Surrogate-model predictions

compound & symmetry & case & functional & remark & result \\
\hline
monoclinic ZrO2 & - & Fe on Zr's site next to interstitial Na & surrogate HSE06 & - & binding energy for Fe_Zr(0) + Na_i(+1) → Fe_Zr–Na_i(+1) 0.41 eV \\
α-quartz SiO2 & - & Na_i interstitial beside Ca substituting for Si & estimated HSE06 & - & binding energy for all-neutral constituents 6.92 eV \\
SiC & F-43m & migration of interstitial Cr, 3C, charge +3 & estimated r2SCAN & - & migration barrier 2.95 eV \\
bulk hexagonal BN & - & Be_B-Lu_B pair & ML-predicted HSE06 & - & stabilization energy of the pair in Be_B(-1) + Lu_B(0) → Be_B–Lu_B(-1) 0.13 eV \\
hexagonal La2O3 & - & C-on-O substitution in the first coordination shell of substitutional Cu on the La site & surrogate HSE06 & - & binding energy (positive if they attract) (C_O(+4) + Cu_La(-2) → C_O–Cu_La(+2)) 3.35 eV \\
monoclinic HfO2 & P21/c & Ca in place of one Hf atom next to interstitial C & ML-predicted HSE06 & - & binding energy (positive if they attract) (Fermi level at the conduction band's bottom) -0.95 eV \\
beta-Si3N4 & P63/m & interstitial K immediately neighbouring substitutional La on the Si site & ML-predicted HSE06 & - & binding energy (positive if they attract) (Fermi level at the valence band's top) 0.16 eV \\
bixbyite In2O3 & - & Be_In-Sc_In complex & ML-estimated HSE06 & shallow levels aren't counted & energy of the +1/0 transition above the valence band top 0.96 eV \\
θ-Al2O3 & - & C on the O sublattice immediately neighbouring the H interstitial & ML-HSE06 & - & complex binding energy for total charge -3 -0.75 eV \\
bulk 2H-MoS2 & - & nearest-neighbour pair of a single H interstitial and one C atom in an interstitial position & ML-HSE06 & - & binding energy (positive if they attract) (between neutral defects) 2.17 eV \\
silicon & - & interstitial C paired with Na occupying one Si site at nearest-neighbour distance & ML-HSE06 & - & energy gain upon Na_Si(-1) + C_i(0) → Na_Si–C_i(-1) 1.6 eV \\
rutile GeO2 & - & F_i interstitial beside substitutional zirconium on the germanium sublattice & ML-predicted HSE06 & shallow levels aren't counted & ε(+1/0) referenced to the valence band edge 0.38 eV \\
cubic Y2O3 & - & Mo on Y's site next to interstitial K & ML-estimated HSE06 & shallow levels aren't counted & depth of the +3/+2 level below the CBM 3.37 eV \\
β-Ga2O3 & - & interstitial Cu next to interstitial H & estimated HSE06 & - & defect-pair binding energy for Cu_i(+1) + H_i(+1) → Cu_i–H_i(+2) -0.15 eV \\
wurtzite GaN & - & vacancy left by a missing Ga atom paired with the Cu-on-Ga substitution at nearest-neighbour distance & estimated HSE06 & shallow levels aren't counted & transition level for 0/-1 relative to the VBM 1.34 eV \\
zinc-blende ZnS & - & complex of Mg in place of one Zn atom and an extra, interstitial C atom & ML-predicted HSE06 & shallow levels aren't counted & ε(+1/0) referenced to the valence band edge 1.1 eV \\
Ge & - & P on interstitial sites carrying total charge +3, diamond-cubic & ML-estimated r2SCAN & - & hopping barrier for long-range diffusion 1.29 eV \\
GaAs & F-43m & W(i)^0, zinc-blende & surrogate HSE06 & - & migration energy 1.27 eV \\
rhombohedral LaAlO3 & - & complex of Si on the Al sublattice and Mo substituting for Al at nearest-neighbour separation & ML-estimated HSE06 & shallow levels aren't counted & transition level above valence band (+3/+2) 2.81 eV \\
In0.5Ga0.5As, with In and Ga in alternate (001) planes (the real alloy is mostly random) & - & substitutional Ta on the In site in the first coordination shell of Mg occupying one Ga site & surrogate HSE06 & - & binding energy (positive if they attract) (Mg_Ga(-1) + Ta_In(+2) → Mg_Ga–Ta_In(+1)) 0.51 eV \\
cubic GaSb & - & interstitial F next to interstitial F & ML-HSE06 & - & pair binding energy (F_i(-1) + F_i(-1) → F_i–F_i(-2)) -0.05 eV \\
zinc-blende SiGe & - & nearest-neighbor pair of a Na atom at an interstitial site and a P_Si substitution, an ordered alloy & estimated HSE06 & shallow levels aren't counted & transition level above valence band (+2/0) 0.82 eV \\
zinc-blende ZnSe & F-43m & complex of F at a Se site and Si substituting for Zn & ML-estimated HSE06 & - & binding energy (positive if they attract) (between neutral defects) 1.45 eV \\
cuprite Cu2O & - & nearest-neighbour pair of a single Al atom replacing Cu and the Zn_Cu substitutional defect & estimated HSE06 & - & binding energy of the 0 complex 0.22 eV \\
bixbyite Sc2O3 & - & F on O's site next to interstitial Cl & estimated HSE06 & shallow levels aren't counted & energy of the +3/+2 transition above the valence band top 0.14 eV \\
anatase (TiO2) & - & Y on the Ti site beside a C_O substitution & surrogate HSE06 & - & binding energy for C_O(+1) + Y_Ti(-1) → C_O–Y_Ti(0) 0.14 eV \\
HfZrO4 & Pc & Sr_Hf substitutional defect with the Hf monovacancy as its nearest neighbour, an ordered alloy & estimated HSE06 & - & binding energy (positive if they attract) (Sr_Hf(0) + v_Hf(0) → Sr_Hf–v_Hf(0)) 1.74 eV \\
SnO & - & Ge in interstitial configuration in the 0 charge state, tetragonal & ML-HSE06 & - & migration barrier 0.74 eV \\
AlAs & F-43m & interstitial selenium diffusion, zinc-blende, charge -2 & ML-r2SCAN & - & hopping barrier for long-range diffusion 1.29 eV \\
zinc-blende GaP & - & Mg_Ga-Si_P complex & ML-predicted HSE06 & shallow levels aren't counted & (-1/-2) level measured from the valence band maximum 0.65 eV \\